Estimated by a model fitted to DFT

4H-SiC, complex of a substitutional Sb impurity at the C site and a substitutional Pd impurity at the Si site; ML-HSE06 (remark: shallow levels aren't counted); trap level Et − Ev (3+/2+): 0.01 eV
alpha-Al2O3 (space group R-3c), Cl on O's site next to Li on Al's site; surrogate HSE06; binding energy Eb for neutral defects (positive if bound): 8.57 eV